compound & method & remark & W$_{sep}$ [J/m^2] \\
\hline
R-3m LiCoO2(0001) on Pn-3m SiC2N4(111) & ML-r2SCAN+rVV10 & this method failed a lab check & 1.26 \\
TlAgTe (001)/CuInSe$_{2}$ (110) & ML-r2SCAN+rVV10 & this method failed a lab check & 0.53 \\
NbRh$_{3}$ (111)/CdAs$_{2}$ (100) & ML-r2SCAN+rVV10 & this method failed a lab check & 2.55 \\
BaSrTi$_{2}$O$_{6}$ (100) [perovskite (110)]/HfC (100) & ML-r2SCAN+rVV10 & this method failed a lab check & 1.29 \\
SmRh (110)/Cu$_{2}$CdSiTe$_{4}$ (103) & ML-r2SCAN+rVV10 & this method failed a lab check & 1.84 \\
Sr$_{2}$ZnN$_{2}$ (001)/AlSb (110) & ML-r2SCAN+rVV10 & this method failed a lab check & 0.66 \\
Ni$_{2}$B (110)/VB$_{2}$ (10$\bar{1}$1) & ML-r2SCAN+rVV10 & this method failed a lab check & 4.10 \\
Pm-3m Ti3InN(111) on Ibam SiS2(110) & ML-r2SCAN+rVV10 & this method failed a lab check & 1.43 \\